Estimated by a model fitted to DFT

[ML-predicted r²SCAN+rVV10] Bi(0001) on Li2CO3(001) (zabuyelite structure) (remark: this method failed a lab check: a work of adhesion's change between two substrates): W_sep = 0.25 J m-2
[ML-predicted r²SCAN+rVV10] cubic ThN(111) deposited on tetragonal In(001): W_sep = 2.33 J m-2
[ML-predicted r²SCAN+rVV10] hexagonal NbSe2(0001) deposited on tetragonal SrAu2O4(100) (remark: this method failed a lab check: work of separation): W_sep = 0.69 J m-2
[ML-predicted r²SCAN+rVV10] Fd-3m ZrMo2(100) on Fm-3m TiN(100): W_sep = 2.64 J m-2
[ML-predicted r²SCAN+rVV10] cubic HfW2(111) deposited on cubic YbIn(111): W_sep = 4.08 J m-2
[ML-predicted r²SCAN+rVV10] Cu(111) on top of ζ-Fe2N-type V2C(111) (remark: this method has passed no lab check, and failed one on pairs that react): W_sep = 3.16 J m-2
[ML-predicted r²SCAN+rVV10] Li(110) on top of B-terminated aluminium diboride-type AlB2(0001) (remark: this method has passed no lab check, and failed one on pairs that react): W_sep = 3.57 J m-2
[ML-predicted r²SCAN+rVV10] Im-3m Mo(110) on Pm-3m ZrRu(100): W_sep = 4.98 J m-2